# Learned estimates of DFT results for materials that may not exist

| Formula | Symmetry | System | Theory | Remark | Result |
|---|---|---|---|---|---|
| HgGaSbTe | R3m | H interstitial | an ML model of the study of a defect (r2SCAN+rVV10, against HSE06's band edges) | further charges may be stable | formation energy of the defect with the Fermi level at mid-gap, under growth conditions that favour it 1.4 eV |
| C16H14CaN2O4 | C2/c | interstitial H, in the growth that favours it most | ML-r2SCAN with HSE06 band edges | further charges may be stable | defect formation energy with EF halfway between the VBM and CBM 1.2 eV |
| CuZnVO4 | Cmcm | interstitial H, in the growth that favours it most | ML-r2SCAN with HSE06 band edges | further charges may be stable | defect formation energy with EF halfway between the VBM and CBM 1.2 eV |
| ilmenite-type CaSnO₃ | - | N replacing O, defect formation energy minimized over growth conditions | ML-r2SCAN with HSE06 band edges | further charges may be stable | defect formation energy with EF halfway between the VBM and CBM 3.2 eV |
| TiScO₃ | P6₃/mmc | O monovacancy, defect formation energy minimized over growth conditions | ML-r2SCAN with HSE06 band edges | further charges may be stable | defect formation energy with EF halfway between the VBM and CBM 0.9 eV |
| Ag2ZnIn2S5 | Cm | interstitial Mn | an ML model of the study of a defect (r2SCAN, against HSE06's band edges) | further charges may be stable | formation energy of the defect with the Fermi level at mid-gap, under growth conditions that favour it 1.3 eV |
| CdRh₂S₄ | Fd3̄m | H interstitial | an ML model of the study of a defect (r2SCAN, against HSE06's band edges) | further charges may be stable | formation energy of the defect with the Fermi level at mid-gap, under growth conditions that favour it 1.7 eV |
| Cu2CdSnSe2S2 | C2 | Cr on Sn's site, in the growth that favours it most | ML-r2SCAN with HSE06 band edges | further charges may be stable | defect formation energy with EF halfway between the VBM and CBM 1.2 eV |